Y$_{3}$FeGa$_{3}$ [C2/m]; ML-r2SCAN; spin polarisation at Fermi level: -2 %
Mn$_{2}$Ru$_{3}$Zn [Cmmm]; ML-r2SCAN; spin polarisation at Fermi level: 40 %
EuSr$_{15}$Ca$_{4}$ [P4/mmm]; ML-r2SCAN; spin polarisation at Fermi level: 1 %
IrPd$_{3}$Cu$_{2}$ [P4/mmm]; ML-r2SCAN; spin polarisation at Fermi level: -28 %
TiWNi$_{2}$ [R$\bar{3}$m]; ML-r2SCAN; spin polarisation at Fermi level: 5 %
V$_{13}$Cr$_{3}$Co$_{15}$CuSi [P3m1]; ML-r2SCAN; spin polarisation at Fermi level: 62 %
Nb$_{4}$VMn [P$\bar{3}$m1]; ML-r2SCAN; spin polarisation at Fermi level: -5 %
Sc12Al2GaCo9 [Cm]; ML-r2SCAN; spin polarisation at Fermi level: 13 %